Compound & Space group & Case & Method & Remark & Result \\
\hline
Cu$_2$Co(NH$_3$)$_2$(CN)$_6$ & Pca2$_1$ & - & ML-r2SCAN+rVV10 & - & hole mass 8.1 m_e \\
CsLaS2 & R-3m & (11-23) surface & ML-r2SCAN & - & ionization energy 4.38 eV \\
BaSc$_2$Ti$_6$VN$_{13}$ & P$\bar{1}$ & - & ML-r2SCAN & - & shear modulus 63 GPa \\
MnRh$_4$Al$_3$(001) surface & Pmmm & - & an ML model of the study of adsorption in HSE06 (starting from r2SCAN's structures) & - & adsorption energy of H by HSE06 -0.58 eV \\
P-3m1 MgBr2(0001) on Fm-3m BaO(100), fit 2 & - & - & ML-r2SCAN+rVV10 with HSE06 band edges & - & valence offset (film less substrate) -3.87 eV \\
rhombohedral PdCoO$_2$(0001)/hexagonal Li$_3$P(0001) Schottky contact & - & - & ML-r2SCAN+rVV10 with HSE06 band edges & this method failed a lab check & electron barrier -0.01 eV \\
BaBeH$_4$ & I4$_1$22 & - & ML-r2SCAN & - & estimated band gap 3.80 eV \\
CaCdP$_2$S$_7$ & P222$_1$ & - & ML-r2SCAN & - & formation energy -0.79 eV per atom \\
HoAu$_4$ & I4/m & - & ML-PBEsol & - & phonon-limited resistivity at 300 K 10.7 μΩ cm \\
trigonal PtBi$_2$ & P31m & - & ML-r2SCAN & - & plasma frequency 3.37 eV \\
GaAs0.125Sb0.875/In0.5Al0.5P on GaAs0.4375P0.5625(001) & - & - & ML-HSE06 with spin–orbit coupling & this method failed a lab check & hole barrier from the first layer into the second 1.83 eV \\
SrGaSn$_2$ & P4/mmm & - & ML-r2SCAN & - & shear modulus 21.1 GPa \\
AgB$_4$O$_6$Br & C2 & - & ML-HSE06 & - & electronic permittivity 2.70 \\
Ca$_2$ZnSbP & P2$_1$/m & - & ML-HSEsol & without LO-TO splitting & highest zone-center phonon 387 cm⁻¹ \\
NiCu2In & Fm-3m & - & ML-r2SCAN & - & phonon-limited resistivity at 300 K 5.8 μΩ cm \\
InGaAs (In content 6.25%)/InAsP (P content 56.25%) heterojunction on a (001) InP substrate & - & - & ML-HSE06 with spin–orbit coupling & this method failed a lab check & hole barrier from the first layer into the second 0.31 eV \\
RbCuO & I4$_1$/amd & - & ML-r2SCAN & - & formation energy -1.05 eV per atom \\
ZnTi$_4$N$_3$ & P6$_3$/mmc & - & ML-r2SCAN, quasi-harmonic to first order & - & mean linear thermal expansion at 300 K by r2SCAN 7.9 10⁻⁶/K \\
ScTiB$_4$(10$\bar{1}$1) surface & P6/mmm & - & ML-r2SCAN & - & surface energy 3.09 J/m² \\
Fe$_7$Co$_{24}$Sb & Pm$\bar{3}$m & - & ML-r2SCAN & - & shear modulus 73 GPa \\
ordered Mg$_{0.5}$Cd$_{0.5}$Se & I$\bar{4}$ & - & ML-r2SCAN & - & static dielectric constant 8.1 \\
Y4MgRh3O12 & P-1 & O migration by the vacancy mechanism, path: the easiest & ML-r2SCAN on a learned potential's paths & - & migration barrier 1.06 eV \\
ScMgAl$_4$ & F$\bar{4}$3m & - & ML-r2SCAN & - & estimated band gap 0.00 eV \\
β-Al0.25Ga1.75O3/β-Al1.25In0.25Ga0.5O3 on β-Al0.25In0.25Ga1.5O3(001) & - & - & an ML model of a dielectric-dependent hybrid with spin–orbit coupling & this method failed a lab check & hole barrier from the first layer into the second 0.24 eV \\
cubic ScAl$_3$(110)/tetragonal Zr$_3$GeO$_8$(001) & - & - & ML-r2SCAN+rVV10 & this method failed a lab check & work of separation 2.05 J/m² \\
Hf & P6$_3$/mmc & Y in dilute solid solution & ML-r2SCAN & - & heat of solution from its element 0.64 eV \\
monolayer SnO on graphite & - & - & ML-r2SCAN+rVV10 with HSE06 band edges & this method failed a lab check & electron barrier 2.38 eV \\
cubic TiC(100)/tetragonal FeGa$_3$(101), lattice match 2 & - & - & ML-r2SCAN+rVV10 & this method failed a lab check & work of separation 2.26 J/m² \\
YNiZn$_2$(001) surface & Cmcm & - & ML-r2SCAN & - & surface energy 1.43 J/m² \\
Li2BaMg4 & I4/mmm & (001) surface & ML-RPBE & - & adsorption energy of H by RPBE -0.26 eV \\
Zn$_2$HfGeO$_6$ & C2/m & - & ML-HSE06 & - & estimated band gap 4.34 eV \\
NiOs3 & I4/mmm & (105) surface & ML-r2SCAN & - & surface energy 3.02 J/m² \\